1. K4ZnP2 (R-3m, No. 166), calculated at 300 K: ML-r2SCAN+rVV10 median relaxation time τ of the heat carriers 8 ps
2. Ca4Al3Ga (P4/mmm): ML-r²SCAN (remark: probably metallic, and in good metals electrons carry most of the heat) κph,min 0.78 W/m·K
3. Bi2CBr2 (R-3m): ML-r2SCAN+rVV10 and r2SCAN electron–LO-phonon coupling constant αe 1.0
4. ZnInAlTeS3 (P1): ML-r2SCAN+rVV10 and r2SCAN frequency of the strongest IR mode 397 cm-1
5. ScTi2VB8 (Fmmm): ML-r²SCAN transverse contraction ratio 0.13
6. Sr7La14ZnAu27 (P4mm): ML-r²SCAN colour parameter L* 80
7. Hf9Zr9Bi2O40 (P1, No. 1): ML-r2SCAN+U and HSE06 largest piezoelectric energy harvesting (PEH) figure of merit 3.8 GPa
8. LiZn2AlS4 (Pmn21, No. 31): ML-HSE06+D3 cell volume per atom 19 Å^3/atom
9. GeF4 (I4/mmm): ML-r2SCAN shifted to the HSE06 gap real part of the complex refractive index at 589 nm 1.5
10. CuSc3O6 (Ibca, No. 73): ML-r2SCAN+U normalized volume derivative of the magnetic moment, (V/M)(dM/dV) 0.3
11. Mg17ScCrSbS19 (P1, No. 1): ML-r²SCAN electron–LO-phonon coupling constant αe 3.4
12. Ra2NiF6 (I4/mmm, No. 139): ML-r2SCAN+U and HSE06 ionic dielectric constant 8